Crystal; Space group; Method; E_form (SOC) [eV per atom]
intermetallic Y2Pt5Cu5; Pmmm; ML-r2SCAN meta-GGA; -0.61
intermetallic Y4Sn3Ir2; P2/m; ML-r2SCAN meta-GGA; -0.86